| formula | space group | theory | remark | estimated band-gap energy [eV] |
|---|---|---|---|---|
| In4Ni3AgW8O24 | C2/c | ML-HSE06 hybrid DFT | - | 0.8 |
| monoclinic Pu4PCl5 | C2/m | ML-HSE06 hybrid DFT | - | 0.0 |
| tetragonal Bi2Sn2Na5Rb3As2 | P4_2/mnm | ML-DD-r2SCANH with spin-orbit coupling | - | 0.9 |
| triclinic GaIn5Ni3Li6O15 | P-1 | ML-HSE06 hybrid DFT | - | 3.5 |
| rhombohedral Rb2Mo3O12Se | R3m | ML-HSE06 hybrid DFT | - | 3.8 |
| delafossite YbTlSe2 | - | ML-HSE06 hybrid DFT | - | 0.7 |
| orthorhombic V2Sr2OF10 | Cmm2 | ML-HSE06 hybrid DFT | - | 3.8 |
| La21ZrAg14Te28As8 | R-3m | ML-HSE06 hybrid DFT | - | 0.1 |
| scheelite-type neodymium niobate | - | ML-GW (G₀W₀@r2SCAN) | 4f levels left out | 6.3 |
| orthorhombic Mg2LiCl5 | Cmcm | ML-HSE06 hybrid DFT | - | 6.6 |
| tetragonal AlCsTe2 | I4/mcm | an ML model of an optimally tuned hybrid with spin-orbit coupling | - | 3.2 |
| tetragonal SnCs2IBr5 | I4mm | ML-HSE06 hybrid DFT | - | 1.7 |
| Pa(BH4)3 | Fm-3c | ML-HSE06 hybrid DFT | - | 0.3 |
| Na4CdZnSi4O12 | C2 | ML-HSE06 hybrid DFT | - | 5.3 |
| Al2(SbO4)(PO4) | P3221 | ML-DD-r2SCANH with spin-orbit coupling | - | 7.8 |
| orthorhombic SrK2Cl5 | Cmcm | ML-HSE06 hybrid DFT | - | 0.9 |